At the ML-r²SCAN level, Mn2HfSb [Fm-3m] shows a R at λ = 633 nm of 52 %. According to ML-r²SCAN, NiRu3As4 [Pm, no. 6] has a N(EF) of 0.33 per eV per atom. According to ML-r2SCAN+rVV10, CsPaCl6 [C2/m, no. 12] has a formation energy with SOC of -2.3 eV atom⁻¹. At the ML-r²SCAN level, CaBe2(SO4)3 [P63/m, no. 176] shows a ν of 0.21. According to ML-r²SCAN, Ca3La6TiAl2Ni27 [R3m] has an interband ε2 at 1.25 eV of 39. According to ML-r2SCAN+rVV10, C16H10CdN6Se2 [P-1] has a frequency of the uppermost LO branch as q → 0 of 3189 cm-1. According to ML-r2SCAN+rVV10, against HSE06's band edges, a bromine interstitial defect (Br_{i}) in MgSe [Fm-3m, no. 225] has a depth ΔE of the deepest defect level from the closer of Ec and Ev of 0.8 eV. According to ML-PBEsol+U, Li2EuSiO4 [P3121, no. 152] has a highest piezoelectric d constant for shear deformation of 4 pC/N.